Estimated by a model fitted to DFT

At the ML-predicted r2SCAN+rVV10 level, P4/mmm SrNb4O6(001) on F-43m InAs(110) (remark: this method failed a lab check: work of separation) shows a work of separation of 0.89 J/m².
At the ML-predicted r2SCAN+rVV10 level, R-3m TlErS2(0001) on Fm-3m HfO2(111) shows a work of separation of 0.22 J/m².
According to ML-predicted r2SCAN+rVV10, P-6m2 NbN(10-12) on Fd-3m MgRh2O4(100) (remark: this method failed a lab check: work of separation) has a work of separation of 5.4 J/m².
At the ML-predicted r2SCAN+rVV10 level, a CoPt(001)/triiron aluminide (100) stack shows a work of separation of 4.99 J/m².
According to ML-predicted r2SCAN+rVV10, an erbium(10-11)/barium germanate (001) stack (remark: this method failed a lab check: work of separation) has a work of separation of 1.47 J/m².
According to ML-predicted r2SCAN+rVV10, a palladium ditelluride (0001)/Ti2AlN(0001) stack has a work of separation of 3.02 J/m².
At the ML-predicted r2SCAN+rVV10 level, a hexagonal cobalt(0001)/magnesium(0001) stack shows a work of separation of 2.64 J/m².
At the ML-predicted r2SCAN+rVV10 level, a tin telluride (111)/gallium arsenide (111)B stack shows a work of separation of 0.87 J/m².
According to ML-predicted r2SCAN+rVV10, a Ta2AlC(0001)/gallium arsenide (100) stack (remark: this method failed a lab check: work of separation) has a work of separation of 3.16 J/m².
According to ML-predicted r2SCAN+rVV10, yttrium disilicate (110) (thortveitite structure) with a sodium(110) overlayer (remark: this method failed a lab check: a work of adhesion's change between two substrates) has a work of separation of 0.65 J/m².
According to ML-predicted r2SCAN+rVV10, an iridium(100)/tantalum diantimonide (10-1) stack has a work of separation of 3.17 J/m².
According to ML-predicted r2SCAN+rVV10, a TiAlN2(001) [rock salt (100)]/Sb2TeSe2(0001) stack (remark: this method failed a lab check: work of separation) has a work of separation of 0.89 J/m².